Formula, Symmetry, Method, Remark, Result
amorphous Al0.35Zr0.35Hf0.17Mg0.13O1.013N0.455, -, ML-r2SCAN+rVV10, a learned potential made the glass, Young's modulus 151 GPa
Pd2Ni3Se8, No. 12, ML-r2SCAN, -, bulk modulus 68 GPa